Estimated by a model fitted to DFT

quartz (silicon(IV) oxide) (P3₂21, trigonal), Na interstitial adjacent to the H interstitial by estimated HSE06 (remark: shallow levels aren't counted) => transition level above valence band (+2/0) 3.68 eV
monoclinic indium gallium zinc oxide (P2/m, monoclinic), vanadium interstitial adjacent to substitutional Nb on the In site, ordered mixed crystal by ML-HSE06 (remark: shallow levels aren't counted) => transition level above valence band (+2/+1) 2.78 eV
diamond cubic Si (Fd-3m), P on Si's site next to Pd on Si's site by ML-estimated HSE06 (remark: shallow levels aren't counted) => transition level above valence band (0/-1) 1.01 eV
bixbyite diindium trioxide, Ni interstitial adjacent to the N interstitial by ML-HSE06 (remark: shallow levels aren't counted) => transition level above valence band (+4/+3) 0.43 eV
monoclinic hafnium(IV) oxide (P2₁/c, monoclinic), substitutional Mn on the Hf site adjacent to substitutional Al on the Hf site by ML-predicted HSE06 (remark: shallow levels aren't counted) => transition level above valence band (+1/0) 0.89 eV
β-trisilicon tetranitride (P6₃/m, hexagonal), interstitial Si adjacent to the Li interstitial by ML-HSE06 (remark: shallow levels aren't counted) => transition level above valence band (+3/+2) 1.91 eV
sinoite (disilicon dinitride oxide), substitutional Sc on the Si site adjacent to a N-on-O antisite defect by estimated HSE06 (remark: shallow levels aren't counted) => transition level above valence band (-1/-2) 3.4 eV
h-BN (P63/mmc), C on N's site next to P on N's site by surrogate HSE06 (remark: shallow levels aren't counted) => transition level above valence band (+2/+1) 0.08 eV
CaF2 (Fm-3m), vacancy of F next to interstitial Cl by surrogate HSE06 (remark: shallow levels aren't counted) => transition level above valence band (0/-1) 8.68 eV
4H-carborundum (P6₃mc, hexagonal), Ni interstitial adjacent to substitutional In on the C site by estimated HSE06 (remark: shallow levels aren't counted) => transition level above valence band (0/-1) 1.97 eV
zinc-blende GaAs (F-43m), Mo on Ga's site next to Na on Ga's site by surrogate HSE06 (remark: shallow levels aren't counted) => transition level above valence band (0/-1) 0.61 eV
monoclinic zirconium(IV) oxide (P2₁/c, monoclinic), substitutional W on the Zr site adjacent to substitutional F on the O site by estimated HSE06 (remark: shallow levels aren't counted) => transition level above valence band (+2/+1) 3.28 eV